{"compound": "In0.625Al0.1875Ga0.1875As/In0.875Ga0.125P on InP(001)", "method": "ML-HSE06 with spin–orbit coupling", "remark": "this method failed a lab check", "ΔEv (first layer relative to the second layer) [eV]": 0.33}
{"compound": "single-layer phosphorene in contact with ZrTe₂", "method": "ML-r²SCAN+rVV10", "work per unit area to rigidly separate the interface [J/m2]": 0.28}
{"compound": "Sn–Al–In–Ga–O glass (16.2 at.% Sn, 11.4 at.% Al, 5.1 at.% In, 4 at.% Ga and 63.2 at.% O)", "method": "ML-r²SCAN+rVV10", "remark": "a learned potential made the glass", "Young's modulus (Y) [GPa]": 136}
{"compound": "ordered In₀.₂Al₀.₈Sb", "space_group": "Imm2", "method": "ML-r²SCAN+rVV10", "remark": "without LO-TO splitting", "highest-frequency Γ mode without LO–TO splitting [cm^-1]": 330}
{"compound": "single-layer PdSe₂ in contact with ZrN(100)", "method": "ML-r²SCAN+rVV10", "work per unit area to rigidly separate the interface [J/m2]": 3.03}
{"compound": "NiSc₂TiO₆", "space_group": "R3", "method": "ML-r²SCAN+U", "predicted VBM–CBM gap [eV]": 3.53}
{"compound": "Zn–Mg–O glass (39.5 at.% Zn, 10.5 at.% Mg and 50 at.% O)", "method": "ML-r²SCAN+rVV10", "remark": "a learned potential made the glass", "density ρ [g/cc]": 4.95}
{"compound": "junction between AlAs₀.₁₂₅Sb₀.₈₇₅ and In₀.₆₈₇₅Al₀.₃₁₂₅As₀.₇₅Sb₀.₂₅, (001) orientation, at the in-plane lattice constant of GaAs₀.₁₈₇₅Sb₀.₈₁₂₅", "method": "ML-HSE06 with spin–orbit coupling", "remark": "this method failed a lab check", "ΔEc (second layer relative to the first layer) [eV]": -0.82}